- CaPd<sub>2</sub>Al (P6<sub>3</sub>/mmc, no. 194): ML-r²SCAN+rVV10 modulus of rigidity 31.9 GPa
- Mg<sub>0.8125</sub>Hg<sub>0.1875</sub>Se/Ga<sub>0.625</sub>In<sub>0.375</sub>As heterostructure, pseudomorphic on GaSb(110): ML-HSE06+SOC (remark: this method failed a lab check) valence band discontinuity ΔE<sub>v</sub> (positive if higher in Hg<sub>0.1875</sub>Mg<sub>0.8125</sub>Se) -1.41 eV
- Ag<sub>2</sub>InBS<sub>4</sub> (I-4, no. 82), Co<sub>In</sub> defect, optimal growth conditions for forming the defect: ML-r²SCAN with HSE06 band edges (remark: further charges may be stable) formation energy for E<sub>F</sub> in the middle of the band gap 0.26 eV
- RuC<sub>4</sub>S<sub>4</sub> (Ibam, no. 72), V<sub>S</sub> defect: ML-r²SCAN+rVV10 with HSE06 band edges (remark: further charges may be stable) acceptor ionization energy (0/-1) 1.20 eV
- FeRhScO<sub>6</sub> (P-31c, no. 163): ML-r²SCAN+U (remark: without LO-TO splitting) highest phonon wavenumber at q = 0 (without LO–TO splitting) 674 cm^-1
- PbTiO<sub>3</sub>/BaTi<sub>0.75</sub>Sn<sub>0.25</sub>O<sub>3</sub> heterostructure, pseudomorphic on SrTiO<sub>3</sub>(001): an ML model of a dielectric-dependent hybrid+SOC (remark: this method failed a lab check) valence band discontinuity ΔE<sub>v</sub> (positive if higher in PbTiO<sub>3</sub>) 1.21 eV
- YAg on GaSb(110): ML-r²SCAN with HSE06 band edges (remark: this method failed a lab check) barrier height Φ<sub>Bn</sub> 0.22 eV
- K<sub>2</sub>Pd<sub>3</sub>Te<sub>4</sub> (Fmmm, no. 69): ML-hybrid DFT (HSE06) estimated E<sub>gap</sub> 0.87 eV
- LaTa2Ti2InO12 (P312): ML-r²SCAN+rVV10 bulk elastic modulus 166 GPa
- Os<sub>2</sub>Ir<sub>3</sub> (R-3m, no. 166), (0001)-oriented surface: ML-DFT (r2SCAN) work function 5.48 eV
- MoTi on a-HfSiO<sub>4</sub>: ML-DFT (r2SCAN) (remark: a learned potential made the glass; this method failed a lab check) effective workfunction Φ<sub>eff</sub> 4.02 eV
- Sr<sub>2</sub>CaSe<sub>3</sub> (Immm, no. 71): ML-r²SCAN+rVV10 (remark: without LO-TO splitting) highest phonon wavenumber at q = 0 (without LO–TO splitting) 192 cm^-1
- HfPd<sub>3</sub>/Si(110) interface: ML-r²SCAN with HSE06 band edges (remark: this method failed a lab check) barrier height Φ<sub>Bn</sub> 0.55 eV
- Ba<sub>2</sub>InAlSe<sub>5</sub> (Cmc2<sub>1</sub>, no. 36): ML-DFT (r2SCAN) electronic part of the relative permittivity (ε<sub>el</sub>) 6.08
- CsGaF3 (Fm-3m), (111) surface: ML-r²SCAN+rVV10 ionisation energy 5.46 eV
- amorphous (Ta<sub>2</sub>O<sub>5</sub>)<sub>0.562</sub>(TiO<sub>2</sub>)<sub>0.438</sub>: ML-r²SCAN+rVV10 (remark: a learned potential made the glass) Young's modulus 97 GPa
- NaTaO3/PbGeO3 on KTa0.5Sb0.5O3(001): an ML model of a dielectric-dependent hybrid+SOC (remark: this method failed a lab check) valence band discontinuity ΔE<sub>v</sub> (positive if higher in NaTaO<sub>3</sub>) -0.96 eV
- ScAlN<sub>2</sub>(110) [Pmc2<sub>1</sub>] [wurtzite (10-10)]/AlAs(110) [F-43m] interface: ML-r²SCAN+rVV10 with HSE06 band edges valence band discontinuity ΔE<sub>v</sub> (positive if higher in ScAlN<sub>2</sub>) -1.57 eV
- Ti<sub>3</sub>AgAs (Cmcm, no. 63), V<sub>As</sub><sup>0</sup> defect, μ_As at the As-rich limit: ML-DFT (r2SCAN) E<sub>form</sub> 4.40 eV
- Mg<sub>2</sub>RhPt<sub>5</sub> (Pbam, no. 55), (041)-oriented surface: ML-DFT (r2SCAN) work function 4.81 eV
- Sr4AgSnSbS7 (C2221): ML-DFT (r2SCAN) modulus of rigidity 24.9 GPa
- Tc4Si11 (I-4m2), (001) surface: ML-DFT (r2SCAN) surface energy σ 1.87 J/m²
- Li<sub>2</sub>Ti<sub>5</sub>GeO<sub>8</sub> (C222, no. 21): ML-hybrid DFT (HSE06) valence-band hole effective mass 1.54 m₀
- UGaNiW3 (P42mc), W migration by the vacancy mechanism, path: the easiest: ML-r²SCAN on a learned potential's paths migration energy 2.27 eV
- MgPd<sub>6</sub>Pt<sub>5</sub> (Cmmm, no. 65): ML-DFT (r2SCAN) modulus of rigidity 67 GPa
- C16H10BrF3N2O (P-1): ML-hybrid DFT (HSE06) estimated E<sub>gap</sub> 3.53 eV
- crystalline TcN on amorphous ZrO2: ML-DFT (r2SCAN) (remark: a learned potential made the glass) rigid work of separation 2.29 J/m²
- Sr<sub>3</sub>In<sub>3</sub>Ga<sub>8</sub> (Immm, no. 71), (011)-oriented surface: an ML model of the study of adsorption in HSE06 (starting from r²SCAN's structures) HSE06 adsorption energy of OH -0.93 eV
- Ca<sub>2</sub>AlTaN<sub>4</sub> (Pmn2<sub>1</sub>, no. 31): ML-DFT (r2SCAN) electron band mass 1.00 m₀
- Rh (Fm-3m), dilute Co solute: ML-DFT (r2SCAN) solution enthalpy referenced to the pure solute element 0.16 eV
- Sn on CdSe(0001): ML-DFT (r2SCAN) interfacial energy γ 0.22 J/m²
- BaTa6O16 (Amm2), neutral Ta vacancy, Ta-rich: ML-DFT (r2SCAN) E<sub>form</sub> 15.01 eV